# Learned estimates of DFT results for known or invented materials (not first-principles results)

Calculations on Sr3AsN (space group Pm-3m) with ML-r2SCAN+rVV10 and r2SCAN yield a hole polaron binding of 49 meV.
Calculations on LaAgSn (space group P63mc) with ML-r2SCAN yield an elastic constant (C44) of 44.7 GPa.
Calculations on AuBi4MnSe4S4 (space group Imm2, #44) with ML-r2SCAN yield an elastic constant (C13) of 34 GPa.
Calculations on Ir5Co5S2 (space group C2/m, #12) with ML-r2SCAN yield a magnetisation of 0.717 T.
With ML-r2SCAN+U, we obtain for Fe2Np2SF6 (space group Fd-3m, #227) a hole density of states mass of 18.0 m_e.
With ML-r2SCAN, we obtain for Bi18W2Mg3 (space group Fd-3m, #227) an interband ε2 (0.75 eV) of 62.
With ML-r2SCAN with HSE06 band edges, we obtain for TaV2 on top of β-Ga2O3(100) (remark: this method failed a lab check) a hole barrier of 4.04 eV.
Calculations on Ca4SbSeS2 (space group P2/m) with ML-r2SCAN+rVV10 yield a sunlight absorbed by an opaque piece of 71.4 %.
With ML-r2SCAN, we obtain for AlRuSi2P5 (space group P1, #1) a minimum lattice thermal conductivity of 1.50 W/(m K).
Calculations on Mg3Te2S (space group P1, #1) (T = 300 K) with ML-r2SCAN+rVV10 yield a lattice thermal conductivity (c) of 6.6 W/(m K).
With ML-r2SCAN, we obtain for ScCsH2As2O8 (space group Pm, #6) (T = 300 K) a frequency below which heat is carried (50%) of 52.1 cm-1.
Calculations on a Ni2In3(10-10) [P-3m1]/ScAlO3(110) [Pnma] Schottky contact with ML-r2SCAN+rVV10 with HSE06 band edges (remark: this method failed a lab check) yield a hole barrier of 3.93 eV.
Calculations on CdBi2PbO6 (space group R3, #146) with ML-r2SCAN shifted to the HSE06 gap yield a Abbe number of 12.2.
Calculations on PtSi3P2 (space group P1, #1) with ML-r2SCAN shifted to the HSE06 gap yield an estimated onset above band gap of 0.741 eV.
Calculations on InY2K3O6 (space group C2/m, #12) with ML-r2SCAN + SOC yield a valence spin splitting coefficient α of 0.0000 eV Å.
Calculations on GaCo5Mn (space group P4/mmm, #123) with ML-r2SCAN yield a spin polarisation at Fermi level of -53 %.
With ML-r2SCAN, we obtain for CoLa2BaO5 (space group C2/c, #15) (T = 300 K) a heat capacity weighted anharmonic linewidth percent of frequency of 5.32.
With ML-r2SCAN+rVV10 shifted to the HSE06 gap, we obtain for Ag2HgF12 (space group P-4m2, #115) an onset of direct absorption at 1 per μm of 2.90 eV.
With ML-r2SCAN, we obtain for NbRb2Cs2O4 (space group P2/m, #10) a volume of 28.7 Å³/atom.
Calculations on AlVMn2 (space group Fm-3m, #225) with ML-r2SCAN yield a resistivity times mean free path of 13.5 ×10⁻¹⁶ Ω m².
With ML-r2SCAN + SOC, we obtain for KTlZrTe3 (space group P21/m) a conduction spin splitting of 0.0 meV.
With ML-HSE06 + SOC, we obtain for In0.0625Ga0.9375P/Zn0.9375Cd0.0625Se on GaAs(001) an estimated first layer's gap of 1.71 eV.
With ML-r2SCAN, we obtain for NbHf2Ti2C5 (space group R3m, #160) an interband ε2 (1.25 eV) of 12.0.
Calculations on LaDyRhGa (space group Amm2) with ML-r2SCAN yield a unscreened plasma energy of free electrons of 3.40 eV.
With ML-r2SCAN+rVV10 shifted to the HSE06 gap, we obtain for Ga2BiS4 (space group P4/nnc, #126) a refractive index at long wavelengths of 2.58.
Calculations on Cu2MnZrLa2Ge6C3 (space group P63mc, #186) with ML-r2SCAN yield a sunlight absorbed by an opaque piece of 47.4 %.
Calculations on Tl3GeS3 (space group P213) with ML-r2SCAN yield an electron Frohlich coupling of 2.25.
Calculations on CuNa2CsSe2 (space group P21, #4) with ML-r2SCAN+rVV10 shifted to the HSE06 gap yield a birefringence at long wavelengths of 0.097.
With ML-r2SCAN, we obtain for NaSnCo (space group P-6m2, #187) a volume of 21.0 Å³/atom.
Calculations on Mn4LiRb11O16 (space group I-42m, #121) with ML-r2SCAN+U yield an electron mass (along c) of 19.5 m_e.
With ML-r2SCAN, we obtain for CdY2Si2 (space group P4/mbm, #127) a resistivity times mean free path along best axis of 26.1 ×10⁻¹⁶ Ω m².
Calculations on TiB2O5 (space group P21/c, #14) with ML-r2SCAN yield an estimated gap slope with log volume of -2.38 eV.